# Properties predicted by machine learning for known or invented materials (not first-principles results)

We ran ML-r2SCAN on Lu2Hf2O7 (space group C2/m) (at 300 K) and found that its median lifetime (heat carriers) is 11.6 ps.

When Cs5Ag5ZnAs4 (space group C2/c) (at 300 K) is calculated with ML-r2SCAN, the median lifetime (heat carriers) is 7.8 ps.

We ran ML-r2SCAN+U on cubic CaFe₃O₄ (space group #223) (at a temperature of 300 K) and found that its median lifetime (heat carriers) is 7.8 ps.

We ran ML-r2SCAN on rhombohedral Na₄Ta₃NbO₁₂ (space group #146) (at a temperature of 300 K) and found that its median lifetime (heat carriers) is 4.4 ps.

When tetragonal RaSr₃S₄ (space group #123) (at a temperature of 300 K) is calculated with ML-r2SCAN+rVV10, the median lifetime (heat carriers) is 19.7 ps.

When tetragonal CaZr(VO₄)₂ (space group #119) (at a temperature of 300 K) is calculated with ML-r2SCAN, the median lifetime (heat carriers) is 4.3 ps.

We ran ML-r2SCAN on trigonal RaGeTeO₆ (space group #163) (at a temperature of 300 K) and found that its median lifetime (heat carriers) is 12.3 ps.

We ran ML-r2SCAN on SrAl2Se2S2 (space group Cccm) (at 300 K) and found that its median lifetime (heat carriers) is 9.5 ps.

When monoclinic KDyW₂O₈ (space group #5) (at a temperature of 300 K) is calculated with ML-r2SCAN, the median lifetime (heat carriers) is 6.7 ps.

When Ba2CuWO6 (space group I4/m) (at 300 K) is calculated with ML-r2SCAN, the median lifetime (heat carriers) is 5.8 ps.

We ran ML-r2SCAN on tetragonal NaAg₂AsS₄ (space group #121) (at a temperature of 300 K) and found that its median lifetime (heat carriers) is 1.94 ps.

We ran ML-r2SCAN on orthorhombic calcium hydride (CaH₂) (space group #62) (at a temperature of 300 K) and found that its median lifetime (heat carriers) is 7.2 ps.

We ran ML-r2SCAN on Sc2CdS4 (space group Fd-3m) (at 300 K) and found that its median lifetime (heat carriers) is 38.7 ps.

We ran ML-r2SCAN on tetragonal NdCl₃OF₁₆ (space group #111) (at a temperature of 300 K) and found that its median lifetime (heat carriers) is 2.65 ps.

We ran ML-r2SCAN+U on monoclinic BaCaV₂P₄O₁₆ (space group #12) (at a temperature of 300 K) and found that its median lifetime (heat carriers) is 4.4 ps.

When triclinic LuAs₂O₆ (space group #2) (at a temperature of 300 K) is calculated with ML-r2SCAN+U, the median lifetime (heat carriers) is 9.3 ps.